RhBi on Si(001) was studied in ML-DFT (r2SCAN), where its γ_int equals -0.56 J m⁻². Within ML-DFT (r2SCAN), Sm on CdZnTe2(110) is found to have a γ_int of -2.28 J m⁻². Within ML-DFT (r2SCAN), ZrPd3 deposited on BP (001) is found to have a γ_int of 1.36 J m⁻². Within ML-DFT (r2SCAN), Y deposited on AlP (001) is found to have a γ_int of -2.01 J m⁻². Within ML-DFT (r2SCAN), HfZn2 deposited on α-Ga2O3 (0001) is found to have a γ_int of -2.95 J m⁻². Within ML-DFT (r2SCAN), Ti5Sn3 on β-Ga2O3(001) is found to have a γ_int of -2.28 J m⁻². Within ML-DFT (r2SCAN), Mo2B deposited on BeTe (110) is found to have a γ_int of 1.82 J m⁻². ZrIr2 on O-terminated diamond(110) was studied in ML-DFT (r2SCAN), where its γ_int equals -0.18 J m⁻².